Neural-network predictions for known or invented materials (not first-principles results):

CdSnP14 (space group Pnma) by ML-r2SCAN meta-GGA → formation energy from the elements -0.07 eV/atom
Ra2NiSe2F2 (space group I-42m) by ML-HSE06 hybrid DFT → estimated VBM–CBM gap 1.48 eV